# Neural-network predictions (not simulated directly)

Calculations on Li2SrCl4 (Cmcm) with ML-r2SCAN meta-GGA yield a shear modulus G of 15.9 GPa.